These calculated values have been blurred a little, so none is exact.

For the segregation energy (from the interior of Si) for Se in place of Si at the interface of GaP on Si(001) (1.69×10¹⁴ per cm²), the approximate HSE06 value is about -0.20 eV.
The segregation energy (from the interior of Ge) obtained with approximate HSE06 for Ga in place of Ge or Si at the interface of Ge on Si0.25Ge0.75(001) (1.59×10¹⁴ per cm²) (remark: the alloy is an ordered stand-in) is 0.00 eV.
Approximate r²SCAN predicts the segregation energy (from the interior of Si) for the Si0.5Ge0.5/Si(111) interface containing Cl interstitials (0.65×10¹⁴ per cm²) (remark: the alloy is an ordered stand-in) to be about -0.37 eV.
Result for the Al0.25Ga0.75As/GaAs(001) heterojunction with an interfacial F interstitial (0.78×10¹⁴ per cm²), approximate r²SCAN level, segregation energy (from the interior of Al0.25Ga0.75As): 0.03 eV.
We consider silicon substituted for aluminum or gallium at the interface between Al0.5Ga0.5As and the GaAs(001) substrate (1.56×10¹⁴ per cm²), for which the approximate HSE06 segregation energy (from the interior of Al0.5Ga0.5As) is about 0.02 eV.
In approximate r²SCAN, the segregation energy (from the interior of In0.5Al0.5As) associated with selenium substituted for arsenic or phosphorus at the interface between In0.5Al0.5As and the InP(001) substrate (0.72×10¹⁴ per cm²) is -0.15 eV.
Result for B in place of Ge or Si at the interface of Si0.75Ge0.25 on Si(110) (1.19×10¹⁴ per cm²) (remark: the alloy is an ordered stand-in), approximate r²SCAN level, segregation energy (from the interior of Si): -0.08 eV.
Note that the approximate r²SCAN segregation energy (from the interior of Si0.75Ge0.25) for Si0.75Ge0.25 on (001) Si with Bi substitution for either Ge or Si at the interface (0.84×10¹⁴ per cm²) (remark: the alloy is an ordered stand-in) is about 0.02 eV.
For magnesium substituted for aluminum or gallium at the interface between AlAs and the GaAs(001) substrate (0.78×10¹⁴ per cm²), we find the approximate r²SCAN segregation energy (from the interior of AlAs) to be -0.14 eV.
The predicted segregation energy (from the interior of Si) for Sb in place of Ge or Si at the interface of Ge on Si(001) (0.84×10¹⁴ per cm²), using approximate r²SCAN, is 0.08 eV.
Using approximate HSE06, we find that the segregation energy (from the interior of Ge) for the Cu interstitial at the interface between the Ge layer and the underlying Si0.25Ge0.75(001) (1.59×10¹⁴ per cm²) (remark: another sort of site lies lower; the alloy is an ordered stand-in) is -0.06 eV.
